Surrogate-model predictions (not simulated directly).

When SrEu4F10 [Immm] is calculated with ML-r2SCAN, the conduction-band effective mass is 0.5 m_0.
We ran ML-r2SCAN on Zr2ScLiO6 [#15] and found that its conduction-band effective mass is 2.3 m_0.